# A fitted model's guesses for materials that may not exist (not simulated directly)

LaMg2ZnP3(20-21) surface (space group P6_3/mmc), from the bulk band edges
functional: ML-r²SCAN
IP: 4.3 eV

Sn3SiO5(101) surface (space group P2_1), from the bulk band edges
functional: ML-r²SCAN
IP: 5.1 eV

NaGdTiO4 (space group Pbcm), (011) surface, from the bulk band edges
functional: ML-HSE
IP: 6.0 eV

AgNi(SO4)2(10-2) surface (space group P-1), from the bulk band edges
functional: ML-r²SCAN
IP: 7.8 eV

CaCd2P2 (space group P-3m1), (0001) surface, from the bulk band edges
functional: ML-r²SCAN+rVV10
IP: 4.1 eV

GeO2 (space group P21/c), (100) surface, from the bulk band edges
functional: ML-r²SCAN+rVV10
IP: 8.8 eV

Ca2MgAl2Si3O12(100) surface (space group P-1), from the bulk band edges
functional: ML-r²SCAN
IP: 7.8 eV

Li2SrPbV2O8(110) surface (space group Pc), from the bulk band edges
functional: ML-HSE
IP: 7.1 eV

RbCeO(AsO4) (space group C2/c), (100) face, from the bulk band edges
functional: ML-HSE
IP: 7.0 eV

CaCuMn2O6 (space group C2/m), (100) surface, from the bulk band edges
functional: ML-r²SCAN+U
IP: 3.6 eV

Sr2GeS4 (space group Pnma), (100) surface, from the bulk band edges
functional: ML-r²SCAN+rVV10
IP: 6.3 eV

C16H18N2Zn(001) surface (space group P2_1/m), from the bulk band edges
functional: ML-HSE
IP: 5.7 eV